Compound	Space group	Case	Method	Remark	Transition level ε(0/-1) measured from the VBM [eV]
V2Se9	P-1	N on Se's site	ML-HSE	further charges may be stable	1.01
BeGeAsP	Cc, no. 9	lithium at the beryllium position	ML-DD-RSH-CAM	further charges may be stable	0.02
WSe2	P63/mmc	Se vacancy	ML-HSE	further charges may be stable	1.16
Ba3SnP3	P21/c, no. 14	oxygen at the phosphorus position	ML-r2SCAN+rVV10 with HSE06 band edges	further charges may be stable	0.78
GaAlP2	I-42d	Co on Ga's site	ML-r2SCAN with HSE06 band edges	further charges may be stable	0.58
CsBS3	P21/c, no. 14	phosphorus at the sulfur position	ML-r2SCAN with HSE06 band edges	further charges may be stable	1.32
Li14Cd2O9	P-3, no. 147	lithium-on-cadmium antisite	ML-HSE	further charges may be stable	0.77
stannite-type Cu2HgSnS4	-	arsenic at the sulfur position	ML-r2SCAN with HSE06 band edges	further charges may be stable	0.34
C4H2BrIN2	Pnma, no. 62	nitrogen monovacancy	ML-DD-RSH-CAM	further charges may be stable	3.26
orthorhombic AgAlO2	-	nitrogen at the oxygen position	ML-DD-RSH-CAM	further charges may be stable	2.81
CdZn3S4	P-43m	N on S's site	ML-r2SCAN with HSE06 band edges	further charges may be stable	0.51
Cu2B2SeS3	C2, no. 5	boron monovacancy	ML-r2SCAN with HSE06 band edges	further charges may be stable	0.35
LaSbO4	P21/c, no. 14	tungsten at the antimony position	ML-r2SCAN with HSE06 band edges	further charges may be stable	4.36
SnS2	P-3m1, no. 164	iron at the tin position	ML-HSE	further charges may be stable	1.32
Na3Sn2IF6	P21/c, no. 14	fluorine monovacancy	ML-HSE	further charges may be stable	3.01
LuTi3Pb3BrO13	C2	Ti on Pb's site	ML-HSE	further charges may be stable	2.68
AgMgNbO4	Pnma, no. 62	silver-on-magnesium antisite	ML-DD-RSH-CAM	further charges may be stable	1.64
MgAs4	P41212, no. 92	silver at the arsenic position	ML-DD-RSH-CAM	further charges may be stable	0.61
HgZn2Se3	Cc, no. 9	rhodium at the selenium position	ML-HSE	further charges may be stable	0.80
Mg3GaN3	Cc, no. 9	nitrogen monovacancy	ML-DD-RSH-CAM	further charges may be stable	3.40
Mg2CaBN3	P4/mmm	Be on B's site	ML-HSE	further charges may be stable	0.00
BiAl2Se4	P4/nnc	As on Se's site	ML-r2SCAN+rVV10 with HSE06 band edges	further charges may be stable	0.83
Ag2CdGeTeSe3	Cm, no. 8	tellurium monovacancy	ML-DD-RSH-CAM	further charges may be stable	0.81
Sr3La2UAs6	C2/m, no. 12	terbium at the lanthanum position	ML-HSE	further charges may be stable; 4f levels left out	1.42